Rough figures, taken from calculations and perturbed at random

crystal	symmetry	system	functional	remark	result
HfO2	Pca21	F substituting for O adjacent to a vacancy on the O sublattice	approximate HSE06	-	ε(-1/-3) above the valence band maximum 6.11 eV
α-Al2O3	-	Zr substituting for Al paired with Mg substituting for Al at nearest-neighbour distance	approximate HSE06	-	location of ε(+1/0) above the valence band edge 0.04 eV
β-Ga2O3	C2/m	F_O-Mg_Ga pair	approximate HSE06	-	(+1/0) level measured from the valence band maximum 0.83 eV
wurtzite AlN	-	Si substituting for Al as a nearest neighbour of the V_N defect	approximate HSE06	Si_Al–v_N(+4) may not be converged	thermodynamic charge transition level (+4/+2) from the valence band 0.9 eV
β-Si3N4	-	P substituting for Si with the Mg-on-Si substitution as its nearest neighbour	approximate HSE06	-	transition level above valence band (+1/0) -0.23 eV
hafnon (HfSiO4)	-	one Y atom in place of a host Hf atom paired with a vacancy left by a missing O atom at nearest-neighbour distance	approximate HSE06	-	transition level for +1/-1 relative to the VBM 3.37 eV
α-GaN	-	nearest-neighbour pair of substitutional O on the N site and the O_N substitutional defect	approximate HSE06	-	+2/0 thermodynamic level (from VBM) 2.24 eV
MgO	Fm-3m	Ti replacing a Mg atom	approximate HSE06	-	(+1/0) level measured from the valence band maximum 4.47 eV
silicon	-	complex of an Au_Si substitution and an extra, interstitial Fe atom	approximate HSE06	-	energy of the +1/0 transition above the valence band top 0.56 eV
4H-SiC	P63mc	Sc on Si's site next to Sc on Si's site	approximate HSE06	at or just beyond a band edge in HSE06	(+1/0) level measured from the valence band maximum 0.08 eV